| crystal | method | remark | result |
|---|---|---|---|
| BL GeP<sub>2</sub>S<sub>6</sub> | ML-r2SCAN+rVV10 | this method failed a lab check | W<sub>sep</sub> 0.259 J m⁻² |
| Hf<sub>0.41</sub>La<sub>0.33</sub>Zr<sub>0.26</sub>O<sub>1.835</sub> glass | ML-r2SCAN+rVV10 | a learned potential made the glass | Young's modulus (Y) 116 GPa |
| a-Sc<sub>0.7</sub>Lu<sub>0.3</sub>O<sub>2.2</sub> in contact with GaN | ML-r2SCAN with hybrid band edges | a learned potential made the glass; this method failed a lab check | conduction band offset (barrier for electrons) 1.88 eV |
| AlAs0.5625Sb0.4375/In0.8125Ga0.1875P on In0.5Al0.5As(001) | ML-HSE06 + SOC | this method failed a lab check | valence band offset of AlAs<sub>0.5625</sub>Sb<sub>0.4375</sub> with respect to In<sub>0.8125</sub>Ga<sub>0.1875</sub>P 0.34 eV |